Learned estimates of DFT results (not first-principles results):

Calculations on SrLa2O4 (#63) with ML-r2SCAN yield a CBM effective mass of 0.82 m0.
With ML-r2SCAN, we obtain for BaCuPdF6 (#5) a CBM effective mass of 33 m0.
Calculations on C10S10Hg2 (P21) with ML-r²SCAN+rVV10 yield a CBM effective mass of 2.08 m0.
Calculations on La5Cu5Te5S2O3 (P21/m) with ML-r2SCAN yield a CBM effective mass of 0.83 m0.
Calculations on C9H11ClN2O (#2) with ML-r²SCAN+rVV10 yield a CBM effective mass of 5.6 m0.
With ML-r²SCAN+rVV10, we obtain for VTe6P3O22 (P-1) a CBM effective mass of 12.9 m0.
With ML-r²SCAN+rVV10, we obtain for KTlCu2Br4 (#23) a CBM effective mass of 1.10 m0.
Calculations on Ba4Ca8Nb3Ga3O24 (C2) with ML-r2SCAN yield a CBM effective mass of 2.15 m0.
With ML-r²SCAN+U+rVV10, we obtain for S2O5 (#63) a CBM effective mass of 2.16 m0.
With ML-r²SCAN+rVV10, we obtain for C10H8BrNO3 (#4) a CBM effective mass of 7.5 m0.
With ML-r2SCAN, we obtain for KGaO2 (potassium metagallate) (#61) a CBM effective mass of 0.39 m0.
With ML-r²SCAN+rVV10, we obtain for Sr3In2P4 (#15) a CBM effective mass of 0.53 m0.
With ML-r²SCAN+rVV10, we obtain for CsTl3At4AuC (#1) a CBM effective mass of 0.67 m0.
Calculations on YZrAsS5 (#14) with ML-r²SCAN+rVV10 yield a CBM effective mass of 0.96 m0.
Calculations on LiAsF6 (lithium hexafluoroarsenate) (#148) with ML-r2SCAN yield a CBM effective mass of 1.04 m0.
With ML-r²SCAN+U, we obtain for NaMo3O8 (#82) a CBM effective mass of 1.65 m0.